Estimates for ideal, clean interfaces

{"compound": "trigonal CaZn2As2(0001)/rhombohedral TlErS2(0001)", "method": "ML-r²SCAN+rVV10", "work of separation [J/m²]": 0.36}
{"compound": "orthorhombic Bi2SiO5(100)/cubic CuBr(110)", "method": "ML-r²SCAN+rVV10", "work of separation [J/m²]": 0.77}
{"compound": "trigonal Co2AlSi2(11-20)/fluorite-type NiSi2(110)", "method": "ML-r²SCAN+rVV10", "work of separation [J/m²]": 2.94}
{"compound": "cubic CsF(100)/rhombohedral KLaS2(10-14)", "method": "ML-r²SCAN+rVV10", "work of separation [J/m²]": 0.63}
{"compound": "cubic TmAu(110)/cubic SrCl2(111)", "method": "ML-r²SCAN+rVV10", "remark": "this method failed a lab check: work of separation", "work of separation [J/m²]": 0.57}
{"compound": "cubic PbSe(100)/chalcopyrite-type CuPN2(101)", "method": "ML-r²SCAN+rVV10", "work of separation [J/m²]": 1.5}
{"compound": "Pnma Ru2Si(001) on Im-3m Nb(111)", "method": "ML-r²SCAN+rVV10", "work of separation [J/m²]": 5.29}
{"compound": "Pu2C3-type Y2C3(100)/cubic KMnF3(100)", "method": "ML-r²SCAN+rVV10", "remark": "this method failed a lab check: work of separation", "work of separation [J/m²]": 2.13}
{"compound": "MgB2(10−11) (aluminium diboride structure) with a Ni(111) overlayer", "method": "ML-r²SCAN+rVV10", "remark": "this method has passed no lab check, and failed one on pairs that react", "work of separation [J/m²]": 4.08}
{"compound": "orthorhombic CsCuO(110)/monoclinic In2Ge2O7(110)", "method": "ML-r²SCAN+rVV10", "work of separation [J/m²]": 0.56}
{"compound": "Pu2C3-type Y2C3(100)/hexagonal MoN(10-10)", "method": "ML-r²SCAN+rVV10", "work of separation [J/m²]": 2.72}
{"compound": "Fm-3m Al(110) on Pnma Sr3GeO(100)", "method": "ML-r²SCAN+rVV10", "remark": "this method failed a lab check: work of separation", "work of separation [J/m²]": 1.43}
{"compound": "orthorhombic Cr3C2(001)/hexagonal Ta3AlC2(0001)", "method": "ML-r²SCAN+rVV10", "work of separation [J/m²]": 5.39}
{"compound": "cubic TiC(100)/rutile IrO2(100)", "method": "ML-r²SCAN+rVV10", "work of separation [J/m²]": 3.19}
{"compound": "Fd-3m YRh2(111) on I4/mmm In(001)", "method": "ML-r²SCAN+rVV10", "work of separation [J/m²]": 2.87}
{"compound": "Pm-3m NdHg(100) on P3121 IrGe4(10-10)", "method": "ML-r²SCAN+rVV10", "work of separation [J/m²]": 2.85}